This document contains no calculations or measurements, only machine-learned estimates of what each named method would give. Some random noise has been added.

We consider a defect pair of Br incorporated on the Si sublattice and Ga incorporated on the Si sublattice in zinc-blende Si0.5Ge0.5 (an ordered alloy), for which the ML-hybrid DFT (HSE06) binding energy (positive if they attract) (between neutral defects) is 1.6 eV.
For Cr on a lattice site complexed with Bi on a lattice site in α-Ge, ML-hybrid DFT (HSE06) gives the binding energy (positive if they attract) (between neutral defects) as about 1.3 eV.
For the complex binding energy for neutral defects (isolated defects minus complex) for Y on Si's site next to interstitial S in zinc-blende SiGe (F-43m, an ordered alloy), the ML-hybrid DFT (HSE06) value is 2.2 eV.
The ML-hybrid DFT (HSE06) association energy for neutral defects (> 0 is attractive) for Sc in an interstitial position adjacent to C at a substitutional site in diamond cubic silicon (Fd-3m) is 0.3 eV.
Property: E_bind (positive = bound) for neutral pair from neutral constituents; system: a complex of a missing Ge atom and In on the Si site in zinc-blende Si0.5Ge0.5 (#216, chemically ordered alloy); ML-hybrid DFT (HSE06) value: 1.90 eV.
For Pt on Ge's site next to interstitial Ni in zinc-blende SiGe (F-43m, an ordered alloy), the E_b (neutral pair from neutral constituents, energy released on pairing) at the ML-hybrid DFT (HSE06) level of theory is 1.6 eV.
Entry for the V_{Si}-Cu_{Si} complex in Si: ML-hybrid DFT (HSE06) binding energy E_b (> 0 is attractive) for neutral pair from neutral constituents = about 1.76 eV.
For the incremental binding energy (separate cluster and interstitial minus the combined complex, all neutral) of Ge containing Li at an interstitial site attached to a vacancy with two In on neighbouring lattice sites, ML-hybrid DFT (HSE06) yields 1.57 eV.
Checked the ML-hybrid DFT (HSE06) total association energy (energy released when the vacancy and all dopants come together, all species neutral) for the vacancy-dopant cluster Zn2P2V in Si and got about 6.92 eV.
The predicted E_bind for neutral pair from neutral constituents (positive = bound) for the complex formed by substitutional As and substitutional La in germanium, using ML-hybrid DFT (HSE06), is 1.83 eV.
Q: What is the ML-hybrid DFT (HSE06) binding energy E_b (neutral defects, isolated defects minus complex) for Ni on Si's site next to Zr on Si's site in zinc-blende SiGe (F-43m, an ordered alloy)? A: 1.0 eV.
Entry for a complex of one vacancy and one As and two P on adjoining lattice sites in diamond-cubic Ge (#227): ML-hybrid DFT (HSE06) overall cluster binding energy (all species neutral, positive when more stable than the fully separated parts) = 4.17 eV.
For an Au interstitial defect adjacent to a W interstitial defect in silicon, ML-hybrid DFT (HSE06) gives the binding energy (positive if they attract) (between neutral defects) as about 0.4 eV.
If you need the binding energy (positive if they attract) (between neutral defects) for an O substitutional on Ge next to a Li substitutional on Ge (O_Ge–Li_Ge) in zinc-blende SiGe (an ordered alloy), ML-hybrid DFT (HSE06) gives 2.55 eV.
Next is the complex formed when the S_i defect joins a vacancy with two As on neighbouring lattice sites in diamond-cubic Ge (Fd-3m), where ML-hybrid DFT (HSE06) puts the interstitial detachment energy (cost of moving the added interstitial far from the cluster, all species neutral) at 2.33 eV.
The ML-hybrid DFT (HSE06) number for the binding energy of the complex (neutral defects, positive = bound) of the (Br(Ge)–Cd(Ge)) defect complex in zinc-blende Si₀.₅Ge₀.₅ (F4̄3m, an ordered alloy) is 1.71 eV.
Evaluating the binding energy (positive if they attract) (between neutral defects) for Mg on Si's site next to Y on Ge's site in zinc-blende SiGe (F-43m, an ordered alloy) with ML-hybrid DFT (HSE06) gives 2.39 eV.
For As on Si's site next to Mo on Si's site in diamond cubic Si (Fd-3m), the ML-hybrid DFT (HSE06) binding energy (energy released on pairing) for neutral pair from neutral constituents is 1.7 eV.
